# Approximate values from a learned model (not simulated directly)

compound & symmetry & system & functional & remark & result \\
\hline
Sr$_3$CaP$_2$O$_{11}$(1 1 0) surface & P4/nmm, no. 129 & from the bulk band edges & ML-HSE06 & - & valence band maximum below the vacuum level 6.3 eV \\
amorphous Nb0.7Hf0.3O2.35 on 4H-SiC & - & - & ML-r2SCAN with hybrid band edges & a learned potential made the glass; this method failed a lab check & electron barrier height -0.1 eV \\
Sr3Fe8Hg3O18 & P4/nmm & - & ML-PBEsol & - & bulk modulus K 124 GPa \\
Hg0.375Zn0.625S0.625Se0.375/In0.0625Al0.9375As on InP(001) & - & - & ML-HSE06 + spin-orbit coupling & this method failed a lab check & conduction band discontinuity ΔE$_c$ (positive if higher in In$_{0.0625}$Al$_{0.9375}$As) 0.8 eV \\